Estimated by a model fitted to DFT

[ML-HSE06] hexagonal La2O3, P substituting for La next to Ti at a La site: neutral complex dissociation energy = 0.58 eV
[ML-HSE06] cubic Y2O3 (Ia-3), Ge replacing an Y atom next to substitutional In on the Y sublattice (remark: shallow levels aren't counted): (-1/-2) level measured from the valence band maximum = 5.13 eV
[surrogate HSE06] bulk hexagonal BN, S at a N site beside Hf replacing a B atom: energy released by the reaction Hf_B(0) + S_N(+1) → Hf_B–S_N(+1) = 0.79 eV
[surrogate HSE06] monoclinic HfO2, Cu in place of one Hf atom paired with a P_O substitution (remark: shallow levels aren't counted): transition level above valence band (-3/-4) = 3.95 eV